Estimates from a network trained on simulations for possibly hypothetical materials (not calculations).

With an ML model of a dielectric-dependent hybrid with spin–orbit coupling, we obtain for the junction between Ca0.5Pb0.5Zr0.25Ti0.75O3 and SrHfO3, coherently strained to (001)-oriented BiAl0.25Sc0.75O3 (remark: this method failed a lab check) a conduction band discontinuity ΔEc (positive if higher in the second layer) of 2.18 eV. Calculations on the junction between β-Al1.25In0.5Ga0.25O3 and β-Al0.25In0.25Ga1.5O3, coherently strained to (001)-oriented β-AlIn0.25Ga0.75O3 with an ML model of a dielectric-dependent hybrid with spin–orbit coupling (remark: this method failed a lab check) yield a conduction band discontinuity ΔEc (positive if higher in the second layer) of -0.40 eV. With an ML model of a dielectric-dependent hybrid with spin–orbit coupling, we obtain for the junction between PbHfO3 and K0.5Na0.5NbO3, coherently strained to (001)-oriented KTaO3 (remark: this method failed a lab check) a conduction band discontinuity ΔEc (positive if higher in the second layer) of -0.78 eV. With an ML model of a dielectric-dependent hybrid with spin–orbit coupling, we obtain for the junction between PbTiO3 and SrZr0.75Ti0.25O3, coherently strained to (001)-oriented K0.5Ag0.5TaO3 (remark: this method failed a lab check) a conduction band discontinuity ΔEc (positive if higher in the second layer) of 1.02 eV.